Rh₂B₇ (Pbam, orthorhombic), B/Rh site exchange, charge: 0 by ML-DFT-r2SCAN → total energy change on exchanging the positions of two nearby atoms 2.8 eV
melt-quenched amorphous Ag₀.₁₆S₀.₈₄ by ML-r2SCAN+rVV10 (remark: a learned potential made the glass) → Young's modulus 20 GPa
Ni₆Ga₂₀In₂₅Mn₄(110) surface (Immm, orthorhombic) by ML-DFT-r2SCAN → surface energy σ 0.7 J m-2
amorphous Ge50Sb14Se30Te6 by an ML model of a learned potential → ρ_mass 5.0 g/cm³